Estimates, from a fitted model

# ML-estimated Poisson's ratio ν; ML-estimated microhardness [GPa]; ML-estimated Young modulus [gigapascals]; ML-estimated shear modulus [GPa]; ML-estimated highest optical phonon frequency [cm-1]
Rb3IrF7, 0.29, 2.1, 35.2, 13.5, 544
SrCaNF, 0.24, 5.1, 102, 41.1, 506
Rb0.95Cs0.05Br, 0.29, 0.08, 16.4, 6.4, 94.9
Mg2.99Y0.01As0.9Pb1.1, 0.27, 1.8, 59, 23.9, 256
ClCr, 0.29, 1.6, 38.3, 14.5, 284
PrSi4Mo (Pbam, #55), 0.22, 9, 209, 87, 433
Si2H7C4S3O3, 0.29, 1.9, 15.7, 6.2, 3192
Sm2SrIn2O7, 0.30, 7.8, 171, 68, 660
CoCuNi, 0.31, 1.9, 182, 67, 293
AlI0.75Ni2Sb0.25Zr2, 0.30, 6.6, 126, 47.2, 361
Ge0.4Si0.6O2, 0.16, 10, 87, 38.5, 1105
PbS2, 0.31, 1.6, 63, 24.9, 471
Ti0.7Zr0.3B1.97, 0.12, 26, 554, 250, 861
Zr0.05Ti0.95C0.99 (Fm-3m, #225), 0.18, 30, 450, 188, 615
RbBr0.95F0.05 (Fm-3m, #225), 0.29, 0.09, 17.1, 6.7, 108
Pr4NiAu (F-43m), 0.35, 2.1, 45.1, 15.9, 155
V3AlC2, 0.19, 7.8, 331, 140, 701
B4H11NI2, 0.30, 1.2, 13.5, 5.5, 3111
Ti0.03Mn0.97B0.98 (Fm-3m, #225), 0.22, 20, 377, 156, 754
Ni4Sn3.21Sb8.79, 0.28, 3.9, 105, 40.1, 217
Cu4Sb8.3Si3.7, 0.32, 4.0, 66, 25.0, 341
Mn(FeP)2, 0.22, 8, 249, 97, 464
La2.83Ho0.17NbO7, 0.27, 6.3, 163, 64, 817
Co4La4Si, 0.34, 4.0, 53, 19.3, 325
TiB1.8124Se0.1576, 0.15, 23, 467, 199, 870
Li4Ru2S5, 0.30, 2.7, 60, 23.0, 441
Ca3Co(InN)3, 0.25, 4.9, 110, 44.5, 648